Estimates, from a fitted model

For each compound: ML-estimated modulus of compression [gigapascals]; ML-estimated linear thermal expansion coefficient [10⁻⁶/K]; ML-estimated thermal conductivity [W/(m K)]
Y0.95La0.05S 100 13 29
MnNb2C 200 7.8 21
La2CrSe6 66 14 2.3
Al3Co0.02Pt1.98 170 10 75
Li2SiTe4 21 21 1.1
Ga9Ni2 90 17 36
FeO4 11 29 4.4
CsSm3F10 65 19 1.7
Cs0.747Eu0.083Fe1.72Se2 20 22 1.2
ErCdSi 80 13 4.5
OsBr4 (Cmmm) 13 28 1.5
I6MnF8 19 30 1.0
PSe2 16 22 2.8
Eu2Pt2Al (C2/c, monoclinic) 79 14 9
Ca2FeH6 62 16 4.2
Ca(Al19O29)2 230 6.7 13